Compound  Symmetry  Case  Theory  Remark  Result
amorphous Si68P29Co3 oxide  -  -  ML-r²SCAN with HSE06's shift  a learned potential made the glass; this method failed a lab check  predicted E_Tauc 6.04 eV
interface between crystalline Hf3TaC4 and amorphous ZrO2  -  -  ML-DFT (r2SCAN)  a learned potential made the glass  ideal work of separation with unrelaxed surfaces 2.15 J m⁻²
Al0.75Ga0.25As0.3125P0.6875/InAlP (In content 18.75%) heterostructure, pseudomorphic on GaAs(001)  -  -  ML-HSE06 + spin-orbit coupling  this method failed a lab check  valence-band edge of Al0.75Ga0.25As0.3125P0.6875 above that of In0.1875Al0.8125P 0.22 eV
Pm-3m BaSnO3(110) on I-4 ZnAl2Te4(100)  -  -  ML-r²SCAN+rVV10  this method failed a lab check  work of separation (WoS) 0.65 J m⁻²
a-SeS (atomic ratio Se:S = 95:5)  -  -  ML-r²SCAN+rVV10  a learned potential made the glass  per-atom formation energy 0.09 eV per atom
F-43m NiMnSb(110) on Cmce Bi2TeO6(010), fit 2  -  -  ML-r²SCAN+rVV10  this method failed a lab check  work of separation (WoS) 1.80 J m⁻²
CaPtO3  Pnma  (121) face  ML-DFT (r2SCAN)  -  E_vac − E_VBM 5.74 eV
Na3MnTi2S6  P-1  -  ML-hybrid DFT (HSE06)  -  predicted E_gap 1.24 eV
amorphous Pb61Ge39 oxide  -  -  ML-r²SCAN with HSE06's shift  a learned potential made the glass; this method failed a lab check  predicted E_Tauc 3.40 eV
Hf9Pa3Nb2C6S8  P2_1/c  -  ML-DFT (r2SCAN)  -  formation energy from the elements -1.40 eV per atom
Al0.1875Ga0.8125As0.9375Sb0.0625/InAsP (P content 56.25%) heterostructure, pseudomorphic on GaAs(110)  -  -  ML-HSE06 + spin-orbit coupling  this method failed a lab check  valence-band edge of Al0.1875Ga0.8125As0.9375Sb0.0625 above that of InAs0.4375P0.5625 -0.08 eV
Ra2ScSeO6  P2_1  -  ML-hybrid DFT (HSE06)  -  predicted E_gap 1.61 eV
Ac2MgCl4F4  Cc  at 300 K  ML-DFT (r2SCAN)  -  lattice thermal conductivity κl in the absence of isotopic disorder 1.29 W m-1 K-1
glassy Fe45Co26Ta7B22  -  -  ML-DFT (r2SCAN)  a learned potential made the glass  ρ 8.75 g/cm^3
Li4VBr6Cl  Cm  -  ML-r²SCAN+U+rVV10  -  mh 4.8 m₀
RbLaMgWO6  Pc  -  ML-DFT (r2SCAN)  -  G-modulus 68 GPa
ordered Ta0.5Nb0.5Rh2  C2/m  (11-2) face  ML-RPBE  -  adsorption energy of atomic hydrogen at the GGA-RPBE level -0.60 eV
YScNi2Bi2  Pm  Va_Y migration, ion charge: 2, path: the easiest  ML-r²SCAN+rVV10 on a learned potential's paths  -  migration energy barrier 2.17 eV
K7AgSi4O12  Pm  -  ML-DFT (r2SCAN)  -  G-modulus 21.7 GPa
Na(110)/B2O3(01−11) (trigonal boria structure)  -  -  ML-r²SCAN+rVV10  this method failed a lab check  interfacial cleavage energy 0.27 J m⁻²
AuLuS3  P-3m1  -  ML-r²SCAN+rVV10  -  predicted E_gap 0.55 eV
ScCu2P2  P-3m1  (10-16) face  ML-DFT (r2SCAN)  -  work function φ 4.92 eV
Cs2Tl8Al10HfGe9O40  P-4  -  ML-hybrid DFT (HSE06)  -  low-frequency dielectric constant 11.9
Ti2Al24Ga2Ir  R3m  -  ML-DFT (r2SCAN)  -  G-modulus 50 GPa